RaBi2Nb2O9 [Cmc2_1] / ML-HSEsol / ε_s 74
SrCa2As2 [P-3m1] / ML-r²SCAN and r²SCAN+rVV10 / ε_s 13.0
Y(HHfO2)3 [R3m] / ML-DFT-r2SCAN / ε_s 18.8
Np2H4S [R-3m] / ML-r²SCANh / ε_s 15.9